Machine-learning estimates, not calculations

1. wurtzite AlN, As_Al-Ca_Al complex: estimated HSE06 binding energy (positive if they attract) (As_Al(+2) + Ca_Al(0) → As_Al–Ca_Al(+2)) 0.49 eV